| crystal | symmetry | theory | remark | lower limit of lattice thermal conductivity [W/m-K] |
|---|---|---|---|---|
| PuZrSi2NO | C2, No. 5 | ML-r2SCAN meta-GGA | probably metallic, and in good metals electrons carry most of the heat | 1.12 |
| Zr3NiIr2 | P4/mmm | ML-r2SCAN meta-GGA | probably metallic, and in good metals electrons carry most of the heat | 0.676 |
| CeBi2O6 | Cmc21, No. 36 | ML-r2SCAN meta-GGA | - | 0.84 |
| Hf2NiP5 | Pnma, No. 62 | ML-r2SCAN meta-GGA | probably metallic, and in good metals electrons carry most of the heat | 1.15 |
| Ba2HgPtGe | P4/nmm, No. 129 | ML-r2SCAN meta-GGA | probably metallic, and in good metals electrons carry most of the heat | 0.295 |
| H5C6N2O2F | Pbca, No. 61 | ML-r2SCAN+rVV10 | - | 0.96 |
| Sn3Cu2Zn | P4/mmm, No. 123 | ML-r2SCAN meta-GGA | probably metallic, and in good metals electrons carry most of the heat | 0.524 |
| CaMgSn2As2Rh10 | P-3m1, No. 164 | ML-r2SCAN meta-GGA | probably metallic, and in good metals electrons carry most of the heat | 0.89 |
| LaMg2V3In3 | Pmm2, No. 25 | ML-r2SCAN meta-GGA | probably metallic, and in good metals electrons carry most of the heat | 0.688 |
| NiGeTeO6 | P312, No. 149 | ML-r2SCAN meta-GGA | - | 1.64 |
| GdCoW2 | Cmmm, No. 65 | ML-r2SCAN meta-GGA | probably metallic, and in good metals electrons carry most of the heat | 0.682 |
| Y3Zn3Al2 | Cmcm, No. 63 | ML-r2SCAN meta-GGA | probably metallic, and in good metals electrons carry most of the heat | 0.807 |